Compound  Space group  Theory  Fröhlich electron-phonon coupling parameter for holes
TlTmSe2  P21/c  ML-r²SCAN+rVV10 and r²SCAN  1.30
Zn6AsP3  R3  ML-r²SCAN+rVV10 and r²SCAN  0.53
Ca2Sc2(B2O5)(BO3)2  P-1  ML-r²SCAN  6.5
SmAsO3  P21/c  ML-r²SCAN  4.3
K2MnNb6Si3Te14  P1  ML-r²SCAN+rVV10 and r²SCAN  0.70
Bi2CuMn2LaSe3  P-1  ML-r²SCAN  0.99
K2CeN6O18  P21/c  ML-r²SCAN  14.0
GeP  C2/m  ML-r²SCAN+rVV10 and r²SCAN  0.096
SO3  P63  ML-r²SCAN  7.0
TlCdSbTe  R3m  ML-r²SCAN+rVV10 and r²SCAN  0.36
MgTe(BO3)2  R-3  ML-r²SCAN  5.5
Be2GeSiP4  I-4  ML-r²SCAN  0.134